Crystal; Space group; Case; Theory; Remark; Result
Sr4Cd4Sn2Te5Se5; C2; -; ML-r2SCAN meta-GGA; -; bulk modulus 35.0 GPa
Na3Li5InRuO12; P-1; -; ML-HSE06 hybrid DFT; -; predicted band gap Eg 1.68 eV
TiRhPt6; P4/mmm; -; ML-r2SCAN meta-GGA; -; Drude plasma frequency 4.39 eV
V5B6; No. 69; -; ML-r2SCAN meta-GGA; -; average linear thermal expansion coefficient at room temperature 5.3 ×10⁻⁶ K⁻¹
InxGa1−xAs (x = 0.5)/In0.875Al0.0625Ga0.0625P, coherently strained to (001)-oriented GaAs; -; -; ML-HSE06 with spin–orbit coupling; this method failed a lab check; conduction-band offset (In0.875Al0.0625Ga0.0625P minus In0.5Ga0.5As) 0.30 eV
ZGP; No. 122; native phosphorus interstitial; ML-HSE06 hybrid DFT; further charges may be stable; (+/0) charge transition level above the VBM 0.85 eV
film of cubic gallium phosphide (110) on monoclinic hafnium oxide (11-1); -; -; ML-r2SCAN+rVV10; this method failed a lab check; work per unit area to separate the interface into two free surfaces 0.85 J m⁻²
Y2ZnIn; P4/mmm; -; ML-r2SCAN meta-GGA; -; formation energy -0.52 eV/atom
Cs2Nd2(SeO3)(TeO3)Cl4; No. 11; -; ML-HSE06 hybrid DFT; -; formation energy -2.15 eV/atom
Ba5Sb2O2; No. 12; -; ML-r2SCAN+rVV10; -; effective mass of electrons 0.90 m_e
K9Nb2Sb4O18F3; P1; -; ML-r2SCAN meta-GGA; -; formation energy -2.20 eV/atom
RbNaMo2O4; No. 166; -; ML-r2SCAN+U and HSE06; -; low-frequency dielectric constant 9.2
Cs2RbPtO2; No. 58; -; ML-r2SCAN meta-GGA; -; predicted band gap Eg 0.27 eV
Ag2CoGaO4; P-3m1; -; ML-r2SCAN+U; -; modulus of elasticity in shear 54 GPa
NaBaYBr6; No. 163; -; ML-r2SCAN+rVV10; -; formation energy -2.17 eV/atom
alumina with a Sc3W overlayer; -; -; ML-r2SCAN meta-GGA; a learned potential made the glass; work of adhesion Wad for rigid separation 4.12 J m⁻²
ScNbC2; No. 166; (0001) face; an ML model of the study of adsorption in HSE06+D4 (starting from r2SCAN's structures); -; adsorption energy of oxygen from HSE06 with the D4 dispersion correction -1.56 eV
hafnium oxide with a Ta3Ir overlayer; -; -; ML-r2SCAN meta-GGA; a learned potential made the glass; work of adhesion Wad for rigid separation 3.43 J m⁻²
Ba2SnTiO6; No. 99; titanium vacancy; ML-HSE06 hybrid DFT; further charges may be stable; (+/0) charge transition level above the VBM 0.97 eV
La4In3; No. 148; -; ML-r2SCAN meta-GGA; -; modulus of elasticity in shear 15.3 GPa
In2AsP covered by Si0.8Dy0.2O1.9; -; -; ML-r2SCAN with hybrid band edges; "a learned potential made the glass; this method failed a lab check; 4f levels left out"; conduction-band offset ΔEc (Si0.8Dy0.2O1.9 relative to In2AsP) 4.32 eV
Fr2K3Na2Ag8V5O20; I222; -; ML-r2SCAN+rVV10, without spin-orbit coupling, averaged at 300 K, over all directions; -; average effective mass of holes 1.54 m_e
Na2Ca(CO3)2; No. 166; -; ML-r2SCAN meta-GGA; -; low-frequency dielectric constant 6.9
tantalum nitride (10−11) (ε-TaN type)/rhodium(111) interface; -; -; ML-r2SCAN+rVV10; this method failed a lab check; reversible work per unit area to separate the interface into two free surfaces 4.01 J m⁻²